Surrogate-model predictions (not simulated directly):

We ran ML-r2SCAN with HSE06 band edges on Zn on the Mo site in ZnScMoS₄ (#74) (remark: further charges may be stable) and found that its (1+/0) thermodynamic transition level above the valence band edge is 0.39 eV.
We ran ML-r2SCAN+rVV10 with HSE06 band edges on a P-site vacancy in Ba₁₁MgAl₂Bi₆P₄ (#148) (remark: further charges may be stable) and found that its (1+/0) thermodynamic transition level above the valence band edge is 1.06 eV.
We ran ML-r²SCAN on Lu on Be's site in BeO (P63mc) (remark: further charges may be stable) and found that its (1+/0) thermodynamic transition level above the valence band edge is 7.26 eV.
We ran ML-DD-RSH-CAM on F replacing O in strontium monoxide (SrO) (#194) (remark: further charges may be stable) and found that its (1+/0) thermodynamic transition level above the valence band edge is 5.88 eV.
We ran ML-HSE on Se replacing Cl in tungstyl chloride (WO₂Cl₂) (#26) (remark: further charges may be stable) and found that its (1+/0) thermodynamic transition level above the valence band edge is 2.14 eV.
When Al replacing Be in beryllium monosulfide (BeS) (#216) is calculated with ML-HSE (remark: further charges may be stable), the (1+/0) thermodynamic transition level above the valence band edge is 3.98 eV.
We ran ML-r2SCAN with HSE06 band edges on Cr replacing Fe in FeRhF₆ (#148) (remark: further charges may be stable) and found that its (1+/0) thermodynamic transition level above the valence band edge is 1.20 eV.
We ran ML-HSE on Mn replacing Mo in molybdic anhydride (MoO₃) (#11) (remark: further charges may be stable) and found that its (1+/0) thermodynamic transition level above the valence band edge is 0.77 eV.
When Ir on Al's site in RbAlSiO4 (Pna21) is calculated with ML-HSE (remark: further charges may be stable), the (1+/0) thermodynamic transition level above the valence band edge is 2.33 eV.
We ran ML-HSE on Cl on O's site in InSbO4 (P21/c) (remark: further charges may be stable) and found that its (1+/0) thermodynamic transition level above the valence band edge is 2.73 eV.
We ran ML-r2SCAN with HSE06 band edges on an interstitial H atom in cooperite (platinous sulfide) (remark: further charges may be stable) and found that its (1+/0) thermodynamic transition level above the valence band edge is 1.61 eV.
When Te on Cl's site in Mg2BrCl3 (R-3m) is calculated with ML-r2SCAN+rVV10 with HSE06 band edges (remark: further charges may be stable), the (1+/0) thermodynamic transition level above the valence band edge is 1.85 eV.
When Sb replacing S in lead monosulfide (PbS) (#225) is calculated with ML-HSE (remark: further charges may be stable), the (1+/0) thermodynamic transition level above the valence band edge is 0.07 eV.
We ran ML-HSE on Se on the Mg site in LaMgInSe₃ (#63) (remark: further charges may be stable) and found that its (1+/0) thermodynamic transition level above the valence band edge is 0.48 eV.
When O on the S site in Lu₂Hf₂O₅S₂ (#139) is calculated with ML-r2SCAN with HSE06 band edges (remark: further charges may be stable), the (1+/0) thermodynamic transition level above the valence band edge is 0.17 eV.
When W on the Y site in yttrium oxytungstate (Y₂WO₆) (#136) is calculated with ML-HSE (remark: further charges may be stable), the (1+/0) thermodynamic transition level above the valence band edge is 3.44 eV.
We ran ML-DD-RSH-CAM on La on the Cd site in KCd₂LaS₄ (#121) (remark: further charges may be stable) and found that its (1+/0) thermodynamic transition level above the valence band edge is 3.26 eV.
When interstitial Zr in ZrGe3O8 (Immm) is calculated with ML-r2SCAN with HSE06 band edges (remark: further charges may be stable), the (1+/0) thermodynamic transition level above the valence band edge is 3.80 eV.
When Si replacing B in CaGaO(BO₃) (#37) is calculated with ML-r2SCAN with HSE06 band edges (remark: further charges may be stable), the (1+/0) thermodynamic transition level above the valence band edge is 4.81 eV.
When Ge replacing Zn in Zn₃BeS₄ (#121) is calculated with ML-r2SCAN with HSE06 band edges (remark: further charges may be stable), the (1+/0) thermodynamic transition level above the valence band edge is 1.86 eV.
When Ga on the Ir site in GaSnIrS₂ (#8) is calculated with ML-HSE (remark: further charges may be stable), the (1+/0) thermodynamic transition level above the valence band edge is 0.43 eV.
When Cl replacing O in palladium(II) selenite (PdSeO₃) (#12) is calculated with ML-HSE (remark: further charges may be stable), the (1+/0) thermodynamic transition level above the valence band edge is 1.27 eV.
We ran ML-HSE on Ti replacing Na in sodium tetrathiovanadate (Na₃VS₄) (#215) (remark: further charges may be stable) and found that its (1+/0) thermodynamic transition level above the valence band edge is 2.01 eV.
When an interstitial H atom in S₂IClO₁₁ (#15) is calculated with ML-HSE (remark: further charges may be stable), the (1+/0) thermodynamic transition level above the valence band edge is 2.30 eV.